Machine-learning estimates, not calculations

compound & system & theory & reaction energy gain for F_C(0) + K_i(+1) → F_C–K_i(+1) [eV] \\
\hline
4H-SiC & interstitial K atom paired with the F-on-C substitution at nearest-neighbour distance & ML-predicted HSE06 & 1.24 \\